Estimates, from a fitted model

Note that the room-temperature ML-estimated refraction index of NCl3 is 1.79.
F3 Li1 Zn1 (room temperature) — ML-estimated refractive index: 1.5